Surrogate-model predictions

Fm-3m MnSe(100) on Fd-3m Si(100) / surrogate r²SCAN+rVV10 / work of separation (WoS) 1.37 J/m2
Ni (100)/Ba3W2O9 (01-12) interface / surrogate r²SCAN+rVV10 (remark: this method failed a lab check: work of separation) / work of separation (WoS) 0.95 J/m2
I4/mmm In(101) on P-3m1 Mg3Nb6O11(01-12) / surrogate r²SCAN+rVV10 (remark: this method failed a lab check: work of separation) / work of separation (WoS) 1.13 J/m2
Re(0001) on BaWO4(001) (scheelite structure) / surrogate r²SCAN+rVV10 (remark: this method failed a lab check: a work of adhesion's change between two substrates) / interfacial cleavage energy 0.77 J/m2